Estimates from a network trained on simulations for materials that may not exist (not simulated directly):

When TiLi2K4Ge4O13 (P4nc) is calculated with ML-HSE06 hybrid DFT, the electronic permittivity is 2.7. When V2Nb2MgO8 (C2) is calculated with ML-HSE06 hybrid DFT, the electronic permittivity is 5.0. When CrFeZnO4 (Imma) is calculated with ML-HSE06 hybrid DFT, the electronic permittivity is 4.6. When CoInF6 (P-1) is calculated with ML-HSE06 hybrid DFT, the electronic permittivity is 2.5. When Cu2Y2O2SeS (Pnn2) is calculated with ML-r2SCAN meta-GGA, the electronic permittivity is 6.7. When ZnTlCl3 (Pnma) is calculated with ML-r2SCAN and r2SCAN+rVV10, the electronic permittivity is 3.9. When ScTeCl (R3m) is calculated with ML-HSE06+D3, the electronic permittivity is 6.2. We ran ML-r2SCAN and r2SCAN+rVV10 on NiCs2Te2 (C2) and found that its electronic permittivity is 6.3.